ML-r²SCAN, from the Fermi surface predicts that orthorhombic ordered Sr0.5Ca0.5Zn (P2_12_12_1, No. 19) has an average Drude plasma frequency of 3.05 eV.

ML-DFT-r2SCAN predicts that orthorhombic YRu2NSn (Cmcm, No. 63) has an estimated energy band gap of 0.00 eV.